Values estimated by a neural network for known or invented materials (not first-principles results):

crystal; space group; system; method; remark; result
Sr22GePt2N10; Pbam; (110) surface; ML-r²SCAN; -; work function Φ 2.52 eV
NiSe4V; Cm; -; ML-r²SCAN+rVV10; -; Drude plasma energy ħΩ_p 1.86 eV
MgSe–MgS0.125Se0.625Te0.25 heterointerface on ZnTe(001); -; -; ML-HSE06 + spin-orbit coupling; this method failed a lab check; valence band offset Ev(MgSe) − Ev(MgS0.125Se0.625Te0.25) -0.56 eV
In2AsP (110) covered by NbH2; -; -; ML-r²SCAN with HSE06 band edges; this method failed a lab check; electron barrier height -0.17 eV
Pbam Ca2SnO4(010) on Pmmn CrSBr(001); -; -; ML-r²SCAN+rVV10 with HSE06 band edges; -; valence band offset Ev(Ca2SnO4) − Ev(CrSBr) 0.06 eV
Y8Nb12In9O34; Cmc21; (010) surface; ML-r²SCAN+rVV10; -; surface formation energy 0.34 J/m^2
K4O5Te; P-1; -; ML-HSE06; -; estimated bandgap 3.68 eV
GaAs0.1875P0.75Sb0.0625–AlxGa1−xAs (x = 0.625) heterointerface on GaAs(001); -; -; ML-HSE06 + spin-orbit coupling; this method failed a lab check; valence band offset Ev(GaAs0.1875P0.75Sb0.0625) − Ev(Al0.625Ga0.375As) 0.25 eV
LaGa2Al; C2/m; -; ML-r²SCAN; -; formation energy per atom -0.63 eV atom⁻¹
LaInO3–KTaxNb1−xO3 (x = 0.25) heterointerface on PrScO3(001); -; -; an ML model of a dielectric-dependent hybrid + spin-orbit coupling; this method failed a lab check; conduction band offset Ec(KTa0.25Nb0.75O3) − Ec(LaInO3) -2.01 eV
K3O6Sr2U; C2/m; -; ML-r²SCAN+U and HSE06; -; total (electronic + ionic) dielectric constant 11.2
Cs2Ni3Se4; Ibam; F atom occupying a Se lattice site; ML-r²SCAN with HSE06 band edges; further charges may be stable; acceptor ionization energy (0/1-) 1.44 eV
GdO6Pb2Sb; C2/m; 300 K; ML-r²SCAN; -; lattice thermal conductivity without isotope scattering 1.27 W/m·K
melt-quenched amorphous B18Ni61W21; -; -; ML-r²SCAN; "a learned potential made the glass; the modulus is about 15% above a fully relaxed glass's"; modulus of elasticity in tension 170 GPa
amorphous Ge28Te35Se37; -; -; ML-r²SCAN+rVV10; a learned potential made the glass; formation energy per atom (E_form) -0.07 eV atom⁻¹
Au4InMgZn2; R-3m; -; ML-r²SCAN; -; shear modulus 18.1 GPa